These notes report only estimates from a machine-learned model of what the named methods would give, not calculations or measurements. Some random noise has been added.

For TiN(001) on RuSi(110) (caesium chloride structure) with B at 0.62 monolayer coverage trapped beneath the film (remark: this method has passed no lab check, and failed one on pairs that react), the ML-predicted r2SCAN+rVV10 separation energy per unit area (after relaxation, impurity kept on the side that minimizes the energy) is about 2.1 J/m².
ML-predicted r2SCAN predicts the work of separation for the interface between Cr(110) and niobium monoxide-type NbO(110) containing N at a dose of 2.7e14 cm^-2 (remark: not checked against measurements) to be about 3.2 J/m².
This section concerns Pt(001) in contact with paratellurite-type TeO2(101) across an interface containing C at 5.4 atoms per nm² (remark: not checked against measurements), whose relaxed adhesion energy (work per area to split the interface, minimized over which surface keeps the impurity) in ML-predicted r2SCAN is 0.59 J/m².
Note on substitutional Ti on the W site with Ta occupying one W site as its nearest neighbour in monolayer WSe2: defect binding energy (pair and separate parts all uncharged, positive means bound) with ML-predicted HSE06 is 0.7 eV.
We consider interstitial C and the Cl-on-Ge substitution side by side in germanium (remark: all defects neutral), for which the ML-predicted HSE06 binding energy is 2.4 eV.
Checked the ML-predicted r2SCAN segregation energy (energy change on moving the dopant from inside the semiconductor to its most stable interface site) for substitutional Te at the interface of Ge(001) with an overlayer of Ti2AlC (remark: an idealized interface) and got -2.72 eV.
If you need the dopant segregation energy for Te at a site normally held by Ge at the Mo8P5/Ge(001) interface (remark: an idealized interface), ML-predicted r2SCAN gives about -2.2 eV.
In the case of the InV cluster in silicon with the Mo_i defect attached, the neutral-interstitial binding energy from ML-predicted HSE06 is 2.3 eV.
Using ML-predicted HSE06, we find that the defect-pair binding energy (all species neutral, positive for attraction) for an interstitial H atom paired with the C_O substitutional defect at nearest-neighbour distance in SnO2 is 2.8 eV.
Turning to a pair of adjacent defects in ZnO (P63mc) comprising Pd at a site normally held by Zn and the F_O substitutional defect, the ML-predicted HSE06 pair binding strength (energy by which the neutral pair lies below its separate neutral constituents) amounts to 2.0 eV.
Based on ML-predicted HSE06, the pair binding energy (neutral charge states, negative if unbound) for the 1NN complex of a single Cu atom replacing N with the N monovacancy in orthorhombic Si2N2O is estimated at about 1.9 eV.
In ML-predicted HSE06, the pair binding energy associated with a defect pair in fluorite CeO2 with an extra Mn atom between lattice sites next to the Cl interstitial (remark: all defects neutral) is 3.20 eV.
Within ML-predicted HSE06, the pair dissociation energy (energy needed to split the neutral pair into isolated neutral defects) for the Zn_i defect and the Hf_Sn substitutional defect side by side in rutile SnO2 comes to 1.02 eV.
Method: ML-predicted r2SCAN; property: relaxed separation work; structure: Sn(100)/rock salt-type NbC(001) with F at 4.5 atoms per nm² between film and substrate (remark: not checked against measurements); value: 0.3 J/m2.
The table lists the ML-predicted r2SCAN dopant segregation energy (positive if the dopant prefers the semiconductor interior to every interface site) for Ni at an interstitial site placed at the RhSi-on-Si(110) interface (remark: an idealized interface) as -1.2 eV.
Method: ML-predicted HSE06; property: neutral binding energy (referenced to the two isolated neutral defects, positive if pairing is favoured); structure: one Sb atom in place of a host S atom and the O_i defect side by side in WS2 (P63/mmc); value: about 0.5 eV.
In this work, the cluster binding energy (isolated neutral vacancy and dopants minus the neutral cluster) for a vacancy with three Te and one Se on neighbouring lattice sites in Si at the ML-predicted HSE06 level is 10.9 eV.
In the ML-predicted HSE06 description of a complex of the Zr_i defect and Ru occupying one W site at nearest-neighbour separation in WS2 (P63/mmc), the association energy (energy released on pairing, with all species neutral) is 1.3 eV.
